Surrogate-model predictions

crystal, theory, remark, work of separation [J m-2]
Pnma YCuS₂(001)/Fm3̄m CaF₂(111) stack, ML-r2SCAN+rVV10, -, 0.33
P63/mmc PtSb(10-10) on P63/mmc Be(10-11), ML-r2SCAN+rVV10, -, 2.12
Fm3̄m ZrO₂(110)/P1̄ In₄Sn₃O₁₂(001) stack, ML-r2SCAN+rVV10, -, 1.78
Fm3̄m RbCl(100)/P4̄2₁m AgYTe₂(001) stack, ML-r2SCAN+rVV10, -, 0.31
Cmcm NiB(111)/Pa3̄ PtP₂(110) stack, ML-r2SCAN+rVV10, this method failed a lab check: work of separation, 2.09
Fm3̄m Co(111)/Pm3̄m Ni₃Ge(111) stack, ML-r2SCAN+rVV10, -, 4.41
Pm-3m Pd3Sn(100) on Fm-3m MgS(100), ML-r2SCAN+rVV10, this method failed a lab check: work of separation, 1.43
P-43m Cu3TaS4(110) on Pn-3m SiC2N4(110), ML-r2SCAN+rVV10, -, 0.32
Cmcm CaTi2O4(001) on Fm-3m NbN(100), ML-r2SCAN+rVV10, -, 1.74
Fm3̄m Rb₂Te(111)/P4₂/nmc HfO₂(101) stack, ML-r2SCAN+rVV10, -, 0.3
I4mm BaSrTi₂O₆(100) [perovskite (110)]/F4̄3m VFeSb(110) stack, ML-r2SCAN+rVV10, -, 1.9
F4̄3m GaSb(100)/R3̄m NaTmS₂(101̄4) stack, ML-r2SCAN+rVV10, -, 0.55
Fm3̄m Co(110)/Cmcm BaPdS₂(110) stack, ML-r2SCAN+rVV10, this method failed a lab check: work of separation, 1.61
P4/mmm MnPt(110)/Pm3̄m LaCd(111) stack, ML-r2SCAN+rVV10, -, 2.72
I4/mcm CuAl₂(110)/Pm3̄m AuZn(110) stack, ML-r2SCAN+rVV10, -, 2.32
I4/mmm In(001)/Immm V₃B₄(001) stack, ML-r2SCAN+rVV10, -, 3.1
Fm3̄m KI(100)/Fm3̄m LiCl(100) stack, ML-r2SCAN+rVV10, -, 0.23
R32 Ni₃S₂(101̄1)/Immm Rb₂PtS₂(001) stack, ML-r2SCAN+rVV10, this method failed a lab check: work of separation, 0.48
I41/amd WB(001) on Fm-3m YSb(100), ML-r2SCAN+rVV10, -, 2.06
P6₃/mmc Tl(0001)/Cmcm Pd₃S(001) stack, ML-r2SCAN+rVV10, -, 2.12
Pbcn W2C(010) on Pnma BaCO3(100), ML-r2SCAN+rVV10, this method failed a lab check: work of separation, 1.2
Fd3̄m YRh₂(100)/R3̄m CaGa₂As₂(101̄4) stack, ML-r2SCAN+rVV10, this method failed a lab check: work of separation, 2.22
Pm-3m BaMoO3(100) on Pm-3m ScAl3(110), ML-r2SCAN+rVV10, -, 2.43
P6/mmm LaZn5(0001) on Fd-3m Si(100), ML-r2SCAN+rVV10, this method failed a lab check: work of separation, 2.26
Fddd TiSi2(010) on C2/m CoGe(110), ML-r2SCAN+rVV10, -, 3.62
P6₃/mmc Re(0001)/Cmcm ScSi(001) stack, ML-r2SCAN+rVV10, -, 3.58
Pnma PtGe(001)/Fm3̄m Pd(111) stack, ML-r2SCAN+rVV10, -, 3.2
Fm3̄m HfB₁₂(110)/F4̄3m GaSb(110) stack, ML-r2SCAN+rVV10, this method failed a lab check: work of separation, 1.91
C2/m Nb6C5(110) on R3m NiS(11-20), ML-r2SCAN+rVV10, -, 2.76
P6₃/mmc BaAgP(101̄0)/P4₂/mnm MgF₂(100) stack, ML-r2SCAN+rVV10, -, 0.32
P4/nmm BiOBr(001)/I4/mmm Ba₂ZrS₄(001) stack, ML-r2SCAN+rVV10, -, 0.28
P6̄2m Pd₂Si(0001)/R3̄m NaScO₂(0001) stack, ML-r2SCAN+rVV10, this method failed a lab check: work of separation, 0.68